Cd2SnMoN4 (space group Pmn21), (110) surface; ML-r²SCAN; surface energy γ: 0.56 J/m2
K₂FrInP₂ (potassium francium indium phosphide) (space group #72); ML-r²SCAN; electronic part of the relative permittivity at the r²SCAN level: 6.12
Sr₃Ca₂Zn₄O₉ (strontium calcium zinc oxide) (space group #2); ML-r²SCAN; isotope-pure κph at room temperature, averaged over directions (BTE, r2SCAN): 2.74 W/(m·K)
a-(P₂O₅)₀.₂₇₄(ZrO₂)₀.₃₈₂(HfO₂)₀.₃₄₄; ML-r2SCAN+rVV10 (remark: a learned potential made the glass); energy of formation ΔEf: -3.15 eV per atom
ScPtSi2 (space group Pnma); ML-r²SCAN; plasma frequency: 3.08 eV
Ag(001)/Al₂SiO₅(001) interface; ML-r2SCAN+rVV10 with HSE06 band edges; n-type Schottky barrier height: 3.48 eV
intermetallic K₃CoZn₂ (space group #164), (101̄3) surface; ML-r²SCAN; work function φ: 2.17 eV
Cmcm ZrGe2(021) on Ia-3 Dy2O3(110); ML-r2SCAN+rVV10 (remark: this method failed a lab check); interfacial work of separation: 1.14 J/m2
Mg₂PN₃(100) [Cmc2₁]/GaN(101̄0) [P6₃mc] interface; ML-r2SCAN+rVV10 with HSE06 band edges; valence band offset of Mg₂PN₃ with respect to GaN: 0.00 eV
Y₄Al₄O₁₁ (yttrium aluminum oxide) (space group #6), Al-site Ta; ML-r2SCAN with HSE06 band edges (remark: further charges may be stable); transition level ε(0/−) measured from the VBM: 2.13 eV
amorphous Hf77Si23 oxynitride with 24% N; ML-r²SCAN (remark: a learned potential made the glass); dielectric constant κ (static): 17.3
MgTi4C4N3 (space group P2/m); ML-r²SCAN; ΔEf: -1.05 eV per atom
Ti₂AlC(0001) [P6₃/mmc] on Ga₂O₃(100) [C2/m]; ML-r2SCAN+rVV10 (remark: this method failed a lab check); interfacial work of separation: 3.02 J/m2
a-Al₂O₃ with a crystalline Pt₃Nb metal gate, interfacial oxygen 4.5 nm⁻²; ML-r²SCAN (remark: a learned potential made the glass; this method failed a lab check); effective metal work function: 5.57 eV
AlInAs₂(100) [P4̄m2] [zincblende (110)] on Ca₄P₂O(001) [I4/mmm]; ML-r2SCAN+rVV10 (remark: this method failed a lab check); interfacial work of separation: 0.74 J/m2
a-(Al₂O₃)₀.₄₆(SiO₂)₀.₅₁₁(TiO₂)₀.₀₂₉; ML-r²SCAN (remark: a learned potential made the glass); estimated bandgap with tail states: 3.60 eV
a-Si₀.₇₉La₀.₁₈Al₀.₀₃O₁.₁₃N₀.₅₁; ML-HSE06 (remark: a learned potential made the glass); estimated bandgap with tail states: 4.50 eV
Hf₉Mn₂CoC₃ (hafnium manganese cobalt carbide) (space group #129), (0 0 1) surface; ML-r²SCAN; work function φ: 3.65 eV
a-(TiO₂)₀.₆₂(ZrO₂)₀.₂₉(HfO₂)₀.₀₉; ML-r2SCAN+rVV10 (remark: a learned potential made the glass); energy of formation ΔEf: -3.46 eV per atom
NaRbCd2Al2Te6 (space group C2/c); ML-r²SCAN; estimated band-gap energy: 2.06 eV
Zr (space group #194), single gallium impurity atom; ML-r²SCAN; E_sol relative to the pure solute element: -0.88 eV
In₃SSe₆ (space group #12); ML-r²SCAN; electronic part of the relative permittivity at the r²SCAN level: 8.3
NaAlF₄ (sodium aluminum fluoride) (space group #63); ML-r²SCAN; electron band mass: 0.58 m_0
In₀.₅Ga₀.₅As/In₀.₁₈₇₅Ga₀.₈₁₂₅As₀.₆₈₇₅Sb₀.₃₁₂₅ heterostructure, coherently strained to (001)-oriented In₀.₅Al₀.₅As; ML-HSE06 + SOC (remark: this method failed a lab check); valence band offset of In₀.₅Ga₀.₅As with respect to In₀.₁₈₇₅Ga₀.₈₁₂₅As₀.₆₈₇₅Sb₀.₃₁₂₅: -0.30 eV